formula & space group & system & method & remark & acceptor ionization energy (0/1-) [eV] \\
\hline
Ca5Si2N6 & C2/m, no. 12 & C_N defect & ML-HSE06 & further charges may be stable & 1.35 \\
BNbO4 & C2/c, no. 15 & V_Nb defect & ML-HSE06 & further charges may be stable & 2.05 \\
tin(IV) sulfide & R-3m, no. 166 & Al_Sn defect & ML-DD-RSH-CAM & further charges may be stable & 0.85 \\
Ba2BiInSe5 & Cmc21, no. 36 & Mg_In defect & ML-DD-RSH-CAM & further charges may be stable & 0.14 \\
chalcopyrite BeGeAs2 & - & C_As defect & ML-HSE06 & further charges may be stable & 0.03 \\
SrGa2As2O7 & R32, no. 155 & N_O defect & ML-r2SCAN with HSE06 band edges & further charges may be stable & 2.37 \\
SrSi7N10 & Pc & Li on Sr's site & ML-DD-RSH-CAM & further charges may be stable & 1.49 \\
orthorhombic AGS & - & N_S defect & ML-HSE06 & further charges may be stable & 0.60 \\
C21H40N8O11 & P1 & N on C's site & ML-DD-RSH-CAM & further charges may be stable & 4.32 \\
Sr3Ga3SbSi2O14 & P321, no. 150 & In_Ga defect & ML-r2SCAN with HSE06 band edges & further charges may be stable & 5.21 \\
Li2BaCl4 & Cmmm, no. 65 & Li_Ba defect & ML-r2SCAN with HSE06 band edges & further charges may be stable & 1.68 \\
GaPC & Pbcm, no. 57 & F_P defect & ML-r2SCAN & further charges may be stable & 0.76 \\
kesterite-type copper zinc tin sulfide & - & vanadium substitutional on Sn & ML-DD-RSH-CAM & further charges may be stable & 0.47 \\
orthorhombic diarsenic pentoxide & - & Si_As defect & ML-HSE06 & further charges may be stable & 0.83 \\
Sr2NbN3 & C2/c, no. 15 & V_N defect & ML-DD-RSH-CAM & further charges may be stable & 3.43 \\
Ga3SnP7 & P21/m, no. 11 & V_P defect & ML-r2SCAN with HSE06 band edges & further charges may be stable & 0.59 \\